Machine-learning estimates for materials that may not exist (not simulated directly):

Crystal	Symmetry	Method	Static permittivity
(PH4)Cl·3HF	P1	ML-r²SCAN and r²SCAN+rVV10	4.71